Within ML-r2SCAN+D3, non-crystalline Ge39Se45Te16 (remark: a learned potential made the glass) is found to have a formation energy of -0.11 eV/atom.

Al3GaSb8S16I4 (No. 12) was studied in ML-r2SCAN+rVV10, where its energy of formation equals -0.57 eV per atom.